Estimates for ideal, clean interfaces

La₄Ti₃O₁₂(101̄4) grown on hexagonal GaN(112̄0); surrogate r²SCAN+rVV10; interface separation energy 1.7 J m-2
ZrTe₃(001) grown on SrS(100); surrogate r²SCAN+rVV10 (remark: this method failed a lab check: work of separation); interface separation energy 0.3 J m-2
PtGe₂(110) grown on ThSe(100); surrogate r²SCAN+rVV10; interface separation energy 1.7 J m-2
R-3m Bi(0001) on R-3c LaAlO3(01-12); surrogate r²SCAN+rVV10 (remark: this method failed a lab check: work of separation); interface separation energy 0.6 J m-2
CaCd₂As₂(0001) grown on CaCd₂P₂(101̄1); surrogate r²SCAN+rVV10; interface separation energy 0.9 J m-2
Cu₃VS₄(100) grown on LaN(100); surrogate r²SCAN+rVV10; interface separation energy 1.4 J m-2
Li₃TaO₄(001) grown on LiBr(100); surrogate r²SCAN+rVV10; interface separation energy 0.4 J m-2
CaTi₂O₄(021) grown on Li₂PdO₂(001); surrogate r²SCAN+rVV10 (remark: this method failed a lab check: work of separation); interface separation energy 3.9 J m-2